Approximate values from a learned model for real and hypothetical materials.

ML-HSE06 run on C6H18CoHgN4P5Sb2 (P-1) finished: predicted bandgap energy = 2.39 eV
ML-r2SCAN+rVV10 with HSE06 band edges run on Re (0001)/ML phosphorene (remark: this method failed a lab check) finished: n-SBH = 0.54 eV